Estimates for ideal, clean interfaces

[ML-r²SCAN+rVV10] Ag₂F(101̄0)/NbBO₄(100) interface (remark: this method failed a lab check: work of separation): ideal work of separation = 1.8 J/m^2
[ML-r²SCAN+rVV10] VN(100)/ZrSi₂(001) interface: ideal work of separation = 1.8 J/m^2
[ML-r²SCAN+rVV10] HoHg(100)/Y₂C₃(100) interface: ideal work of separation = 2.8 J/m^2
[ML-r²SCAN+rVV10] NiAl(110) on top of Y₂SiO₅(1̄11) (remark: this method failed a lab check: a work of adhesion's change between two substrates): ideal work of separation = 1.3 J/m^2
[ML-r²SCAN+rVV10] P63/mmc Sr(10-10) on P21/m TaSe3(10-2): ideal work of separation = 2 J/m^2
[ML-r²SCAN+rVV10] CuInSe₂(110)/RbCl(110) interface: ideal work of separation = 0.3 J/m^2
[ML-r²SCAN+rVV10] HfMo₂(110)/TiRu(110) interface: ideal work of separation = 5.1 J/m^2
[ML-r²SCAN+rVV10] BAs(110)/Xe(100) interface: ideal work of separation = 0.2 J/m^2
[ML-r²SCAN+rVV10] Pt₅Se₄(001)/Zr₃AlN(010) interface: ideal work of separation = 3.5 J/m^2
[ML-r²SCAN+rVV10] P4/mmm TiAl(101) on P-3m1 BaMg2P2(10-11) (remark: this method failed a lab check: work of separation): ideal work of separation = 1.1 J/m^2
[ML-r²SCAN+rVV10] P63/mmc Co(0001) on Pm-3m RbHgF3(110) (remark: this method failed a lab check: work of separation): ideal work of separation = 1.6 J/m^2
[ML-r²SCAN+rVV10] Co₂FeSi(111)/ZrC(100) interface: ideal work of separation = 3.7 J/m^2
[ML-r²SCAN+rVV10] YZn(100)/Ba₃As₁₄(011) interface (remark: this method failed a lab check: work of separation): ideal work of separation = 1.6 J/m^2
[ML-r²SCAN+rVV10] Zn₂V₂O₇(110)/LaNbO₄(221̄) interface: ideal work of separation = 1.6 J/m^2
[ML-r²SCAN+rVV10] Cr₅B₃(001)/ZrC(100) interface: ideal work of separation = 4.5 J/m^2
[ML-r²SCAN+rVV10] HfH₂(101)/GeSe(100) interface (remark: this method failed a lab check: work of separation): ideal work of separation = 1.2 J/m^2
[ML-r²SCAN+rVV10] Na(100)/AlSb(110) interface (remark: this method failed a lab check: work of separation): ideal work of separation = 0.8 J/m^2
[ML-r²SCAN+rVV10] Nb₃Si(100)/BaGeF₆(101̄0) interface (remark: this method failed a lab check: work of separation): ideal work of separation = 1.2 J/m^2
[ML-r²SCAN+rVV10] Fm-3m Pb(100) on Fm-3m Cu(110): ideal work of separation = 2 J/m^2
[ML-r²SCAN+rVV10] Li₃Sb(111)/Li₂Te(111) interface: ideal work of separation = 0.8 J/m^2
[ML-r²SCAN+rVV10] Fm-3m Ac(110) on F-43m LiAlSi(110) (remark: this method failed a lab check: work of separation): ideal work of separation = 2 J/m^2
[ML-r²SCAN+rVV10] Pt(001) on CoSi(001) (FeSi structure) (remark: this method has passed no lab check, and failed one on pairs that react): ideal work of separation = 4.2 J/m^2
[ML-r²SCAN+rVV10] Cu(100)/TbN(100) interface (remark: this method failed a lab check: work of separation): ideal work of separation = 1.8 J/m^2
[ML-r²SCAN+rVV10] Pnma PbBi2S4(001) on I4/mmm Sr3Ti2O7(001): ideal work of separation = 0.4 J/m^2
[ML-r²SCAN+rVV10] TmTl(110)/Au(110) interface: ideal work of separation = 2.9 J/m^2
[ML-r²SCAN+rVV10] hexagonal C(0001)/cubic NbN(100) interface: ideal work of separation = 0.6 J/m^2
[ML-r²SCAN+rVV10] HfB₂(112̄0)/ZnWO₄(110) interface (remark: this method failed a lab check: work of separation): ideal work of separation = 3 J/m^2
[ML-r²SCAN+rVV10] Pb(001) on Nb2O5(100) (B-type pentoxide structure) (remark: this method failed a lab check: a work of adhesion's change between two substrates): ideal work of separation = 0.5 J/m^2
[ML-r²SCAN+rVV10] PtSi(100)/GdGaO₃(110) interface (remark: this method failed a lab check: work of separation): ideal work of separation = 1.6 J/m^2
[ML-r²SCAN+rVV10] LaInO₃(110)/Nb₂O₅(100) interface: ideal work of separation = 1.6 J/m^2
[ML-r²SCAN+rVV10] YAg(100)/NdSe(100) interface: ideal work of separation = 1.4 J/m^2
[ML-r²SCAN+rVV10] SrCaSi(001)/Y₆WO₁₂(112̄0) interface: ideal work of separation = 1.5 J/m^2